Estimates, from a fitted model

Each compound, then its ML-estimated band gap [electronvolts]
EuOPrSTe, 1.07
RbSe3TmZn, 2.53
Mn0.5Zn0.5S, 3.35
NbAg7Se6, 1.07
Br3Cl3Rb2Sn2, 2.72
Mn0.06La1.94Ga0.33SbS5, 1.70
hexagonal AgGa2NaO4 (P-6m2, hexagonal), 2.87
Lu2O7Pb2, 2.71
orthorhombic Na0.96K0.04BH4O4 (Pbca, orthorhombic), 6.60
Al6Zn2HgSe12, 2.75
Ba3Er2(AsS4)4 (Pbcn), 2.42
Bi3GeIn3Te10, 0.33
CeKS3Zn, 2.58
Cs2Eu3H11, 2.27
Ti0.9Ge0.1NiW0.028O3, 2.55
monoclinic AsPdRbSe3 (P2_1/c, monoclinic), 1.34
KO32RbTa15, 0.44
As2Hg, 0.53
Ga3K3Se20Sn7, 1.96
Na2S2PbO7, 4.59
Sr3In2TeO9, 3.89
Sr0.06Ba0.94TiSe3, 0.17
Hg4Zn0.2Cd0.8Ga2Te8, 0.78
orthorhombic Rb0.9Tl0.1Se4 (Pbcm, orthorhombic), 1.70
KS3V, 1.28
GaGd4O9Sb, 4.24
CuIn0.9Ga0.1S2, 1.54
Si0.99Ge0.01, 1.11
NSi, 3.77
MnS4SnSr, 2.00
Nd2H2Ti3O10, 3.46
BaBeO4Sn, 3.99